- cubic LaMg(110) covered by tetragonal HgCdTe2(001) [zincblende (100)], lattice match 3: ML-r2SCAN+rVV10 (remark: this method failed a lab check) interfacial work of separation 1.67 J/m²
- C11H11NO5Zn (P-1, no. 2), temperature: 300: ML-DFT-r2SCAN average LTC at room temperature excluding isotope scattering, from r2SCAN Boltzmann transport calculations 1.83 W/(m·K)
- RuTe2 (Pnnm, no. 58), Ru–Te antisite pair, charge: 0: ML-DFT-r2SCAN close anti-site pair energy 5.25 eV
- a-NiWB (atomic ratio Ni:W:B = 44:30:26): ML-DFT-r2SCAN (remark: a learned potential made the glass) formation energy per atom (E_form) 0.00 eV/atom
- ReRuAs (Pnma, no. 62): ML-DFT-r2SCAN G-modulus 110 GPa
- ML Sb2Te3/ZrSiTe interface: ML-r2SCAN+rVV10 with HSE06 band edges (remark: this method failed a lab check) Schottky barrier height for electrons 0.39 eV
- Ir (Fm-3m, no. 225), Pt as a dilute alloying solute: ML-DFT-r2SCAN ΔH_sol (elemental solute reference) 0.26 eV
- AuHg2 (P63/mmc): ML-r2SCAN+rVV10 G-modulus 8.4 GPa
- non-crystalline Ba–Sc–O (34.7 at.% Ba, 12.2 at.% Sc and 53.1 at.% O): ML-DFT-r2SCAN (remark: a learned potential made the glass) static dielectric constant 17.3
- Gd6NiTe2 (P-62m, no. 189): ML-r2SCAN+rVV10 enthalpy of formation -0.80 eV/atom
- Ta6Mn5V3Ru10Pt12 (Cmmm, no. 65): ML-DFT-r2SCAN estimated bandgap energy 0.00 eV
- LaAl0.5Sc0.5O3/LaScO3 on SrTiO3(001): an ML model of a dielectric-dependent hybrid+SOC (remark: this method failed a lab check) conduction-band offset (LaScO3 minus LaAl0.5Sc0.5O3) -0.13 eV
- BaLa2O4 (Pnma), Ca on La's site: ML-DD-RSH-CAM (remark: further charges may be stable) (0/+) thermodynamic transition level above the valence band edge 1.24 eV
- BaPd2Sb2 (I4/mmm, no. 139), (001) surface: ML-DFT-r2SCAN work function Φ 1.87 eV
- TbCoSi2 (R-3m, no. 166), (10-14) surface: ML-DFT-r2SCAN γ_surf 1.50 J/m²
- BaGeSi3O9 (P-6c2, no. 188), K at the Ba position: ML-DD-RSH-CAM (remark: further charges may be stable) acceptor ionization energy (−/0) 2.19 eV